These calculated values have been blurred a little, so none is exact.

Evaluating the Eb for neutral defects (energy released on pairing) for the complex formed by antisite N on the B sublattice and a vacancy on the B sublattice (N_B–V_B) in h-boron nitride (remark: v_B can rearrange into a lower defect) with approximate DFT-HSE06 gives about 3.0 eV.
Within the approximate DFT-HSE06 approximation, the Eb for neutral defects (energy released on pairing) for the complex formed by an As-on-Si substitution and antisite Si on the C sublattice (As_Si–Si_C) in 4H-carborundum (remark: As_Si–Si_C(+1) can rearrange into a lower defect; As_Si–Si_C can rearrange into a lower defect) takes the value 0.82 eV.
For the Eb for neutral defects (energy released on pairing) of Zn on Ga's site next to interstitial H in zinc-blende GaAs (F-43m), approximate DFT-HSE06 yields about 1.72 eV.
The approximate DFT-HSE06 data give the Eb for neutral defects (energy released on pairing) for the complex formed by a Mg-on-In substitution and a Si-on-In substitution (Mg_In–Si_In) in bixbyite indium sesquioxide (Ia-3) as about 1.99 eV.
Note on the complex formed by an Al substitutional and interstitial Co (Al_Si–Co_i) in elemental silicon: Eb for neutral defects (energy released on pairing) with approximate DFT-HSE06 is about 1.27 eV.
The value we adopt for the approximate DFT-HSE06 Eb for neutral defects (energy released on pairing) of the complex formed by a B-on-Si substitution and a B-on-Si substitution (B_Si–B_Si) in sinoite (disilicon dinitride oxide) (remark: the host may rearrange around B_Si–B_Si(0)) is 0.8 eV.
